README: all listed values are machine-learned estimates of what the stated method would give and should not be cited as calculations or measurements. Some random noise has been added.

Property: relaxed film-substrate work of separation; system: Al$_3$Sc(111) on Ti-ended aluminium diboride-structured TiB$_2$(0001) with Si impurities at 3.9e14 cm⁻² between them (remark: not checked against measurements); surrogate r²SCAN value: 3.20 J/m2.
Estimated impurity-modified work of separation for Co(0001) on Al-ended 211 MAX-structured Ti$_2$AlN(0001) with B impurities at 2.9e14 cm⁻² where the two meet (remark: not checked against measurements) (surrogate r²SCAN): 4.42 J/m2.
The entry for In(101) bonded to δ-MoN-structured MoN(0001) with a sheet density of 7.0e14 C atoms per cm² in between (remark: this method has passed no lab check, and failed one on pairs that react) records the surrogate r2SCAN+rVV10 work of separation (relaxed, with the impurity staying on whichever surface gives the lower energy) as 1.28 J/m2.
Note that the surrogate r2SCAN+rVV10 relaxed film-substrate work of separation for Ru(0001) on TaN(10-10) (tungsten carbide type) with 0.73 ML of B between them (remark: this method has passed no lab check, and failed one on pairs that react) is 3.91 J/m2.
Entry for Au(111) on rock salt-structured TiN(110) with H at a dose of 4.6e14 cm^-2 between them (remark: not checked against measurements): surrogate r²SCAN work of separation = 1.40 J/m2.
Turning to a layer of CuPd(110) on a substrate of Sr-ended cubic perovskite-structured SrVO$_3$(001) with N at a coverage of 0.17 ML sandwiched between them (remark: not checked against measurements), the surrogate r²SCAN interfacial work of separation amounts to about 0.9 J/m2.
When the interface between Ru(0001) and rutile-structured SnO$_2$(110) containing Cl at 0.90 monolayer coverage (remark: not checked against measurements) is treated with surrogate r²SCAN, the work of separation (relaxed separated slabs minus the joined interface, per unit area, with the impurity on its preferred side) is about 0.2 J/m2.
The relaxed work of separation for Ru(0001) on B-ended aluminium diboride-structured VB$_2$(0001) with O at an areal density of 13.0 nm^-2 between them (remark: this method has passed no lab check, and failed one on pairs that react), according to surrogate r2SCAN+rVV10, is about 0.42 J/m2.
Within the surrogate r²SCAN approximation, the work of separation after relaxation for the Ag(111)/Ta-ended TaN(10-11) (tungsten carbide type) boundary decorated with 0.75 ML of C (remark: not checked against measurements) takes the value 1.45 J/m2.
Our surrogate r²SCAN estimate of the separation energy per unit area (after relaxation, impurity kept on the side that minimizes the energy) for the CuAu(101)/CuAl2-structured Ta$_2$Si(112) interface with Cl at an areal density of 11.4 nm^-2 (remark: not checked against measurements) is 0.54 J/m2.
Our surrogate r2SCAN+rVV10 estimate of the work of separation for Re(0001) deposited over B at an areal density of 12.6 nm^-2 on rock salt-structured MgO(110) (remark: this method failed a lab check: a work of adhesion's change between two substrates) is 2.33 J/m2.
Checked the surrogate r²SCAN relaxed separation work (lower of the values for leaving the impurity on the film or on the substrate) for rutile-structured MgF$_2$(100) covered first with a sheet density of 3.6e14 O atoms per cm² and then with Ag(001) (remark: not checked against measurements) and got 0.5 J/m2.
If you need the relaxed separation energy per unit area for Al(111) bonded to CrB-structured TaB(111) with 1.4e15 atoms/cm² of B in between (remark: not checked against measurements), surrogate r²SCAN gives about 2.36 J/m2.
Result for Au(111) on K-ended cubic perovskite-structured KMgF$_3$(001) with B at 6.4 atoms per nm² between them (remark: this method failed a lab check: a work of adhesion's change between two substrates), surrogate r2SCAN+rVV10 level, relaxed separation work: 0.3 J/m2.
The surrogate r²SCAN data give the work of adhesion (energy per area to part the interface into relaxed surfaces, leaving the impurity where the energy is lower) for Cu(111)/rutile-structured RuO$_2$(110) with an amount of B equivalent to 1/2 ML between film and substrate (remark: not checked against measurements) as about 2.1 J/m2.
